Estimates, from a fitted model

For each compound: ML-estimated lattice constant a [Å]; ML-estimated θ_D [kelvin]; ML-estimated incompressibility [GPa]; ML-estimated formation energy [eV/atom]
TaNiSi<sub>3</sub> [I4mm]: 3.655 469 178 -0.43
Pr0.743Ru1.3Co2.7Sb12 [Im-3]: 9.59 277 92 -0.26
W<sub>0.2</sub>Mo<sub>0.8</sub>Ta<sub>2</sub> [P6<sub>3</sub>/mmc]: 3.414 296 224 -0.12
Rb2KVCl6 [Fm-3m]: 10.47 184 18.6 -2.01
HfBi [Fm-3m]: 4.719 188 90 -0.43
GdRu<sub>2</sub>O<sub>2</sub> [I4/mmm]: 3.719 350 168 -1.73
YbIn<sub>5</sub>Ni [P4/mmm]: 4.628 212 69 -0.37
MnTiSi [P4/nmm]: 5.085 568 153 -0.65
K<sub>2</sub>NiTlF<sub>6</sub> [Fm-3m]: 7.71 265 50 -2.44
Sc<sub>0.97</sub>In<sub>0.03</sub>H<sub>3</sub>C<sub>3</sub>O<sub>6</sub> [R-3c]: 13.00 356 24.9 -1.48
CeRh2Co2B [P6/mmm]: 4.843 345 183 -0.51
Eu5Sn3O12F [P63/m]: 9.19 368 137 -2.93
ZnWN<sub>2</sub> [P6<sub>3</sub>/mmc]: 2.839 468 265 -0.48
TaVNbRhMo [Im-3m]: 4.209 345 223 -0.29
CeTl<sub>9</sub>S<sub>6</sub> [I4/mcm]: 8.54 129 25.9 -0.64
Sm2Ga9CoSi2 [P4/nmm]: 5.493 313 84 -0.44
LaBi<sub>2</sub>Pt<sub>3</sub> [P-3m1]: 6.229 175 116 -0.70
DyBiTe<sub>2</sub>O [P4/nmm]: 4.184 175 51 -1.50
ordered ZnSn<sub>0.5</sub>Ge<sub>0.5</sub>P<sub>2</sub> [I-4]: 5.510 396 76 -0.29
Ag<sub>2</sub>YbGe<sub>2</sub> [I4/mmm]: 4.239 228 79 -0.36
Ba<sub>3</sub>GdIr<sub>2</sub>O<sub>9</sub> [P6<sub>3</sub>/mmc]: 5.944 312 127 -2.37
Ti6InSiC4 [P63/mmc, No. 194]: 3.104 680 166 -0.88
CsZnAgF6 [Fd-3m]: 9.04 229 41.2 -2.09
Mn4Pt5Te [P4/mmm]: 3.431 265 149 -0.48
TlCu<sub>3</sub>Se<sub>2</sub> [P-3m1]: 4.323 159 40.8 -0.22
NaTmBeAs<sub>2</sub> [P-3m1]: 4.098 297 55 -0.88
As<sub>0.08</sub>Nb<sub>0.92</sub>Rh<sub>3</sub> [Pm-3m]: 3.986 452 255 -0.51
Pt<sub>2</sub>SiN [P6<sub>3</sub>/mmc]: 4.012 243 205 -0.35
CuGa<sub>2</sub>Pd<sub>3</sub>I [I-4]: 6.57 204 79 -0.50
NdOs2Si2 [I4/mmm]: 4.129 326 152 -0.70
CeCu0.93In1.07 intermetallic [P63/mmc, No. 194]: 7.01 218 65 -0.44
Ba<sub>7</sub>Br<sub>2</sub>O<sub>15</sub>Sb<sub>4</sub> [R-3m]: 8.05 280 64 -2.54